Machine-learning estimates, not calculations

Within estimated HSE06, a complex of Se on the N site and a Ta atom occupying an Al site in wurtzite AlN (remark: shallow levels aren't counted) is found to have a transition level above valence band (+3/+2) of 2.75 eV.
The Ba_Zn-Mn_i pair in wurtzite ZnO was studied in surrogate HSE06 (remark: shallow levels aren't counted), where its thermodynamic charge transition level (+2/+1) from the valence band equals 1.61 eV.
Within ML-predicted HSE06, Sn substituting for C and the C_Si substitutional defect side by side in 3C-SiC (remark: shallow levels aren't counted) is found to have a +1/0 level, VBM-referenced of 0.97 eV.
Within surrogate HSE06, W at a site normally held by Ga and substitutional Al on the Ga site side by side in wurtzite GaN (remark: shallow levels aren't counted) is found to have a position of the +1/0 level above the VBM of 2.9 eV.